Predictions of a model fitted to DFT (not first-principles results)

Q: What does ML-HSE06 give for C6H6CaCl2As2Se in Pc, monoclinic?
A: The electronic permittivity is 3.4.

Task: estimate the ML-DD-RSH-CAM result for Pt on S's site in Tl2ZnSb(SH)S3 in P-1 (remark: further charges may be stable).
Answer: transition level above valence band (0/-1) 1.8 eV

Task: estimate the ML-r2SCAN+U+rVV10 and HSE06 result for ThMnBr6 in P-31m, trigonal.
Answer: static dielectric constant 7

Q: What does ML-r2SCAN give for amorphous Ge10Ga18As5S67 (remark: a learned potential made the glass)?
A: The static dielectric constant is 8.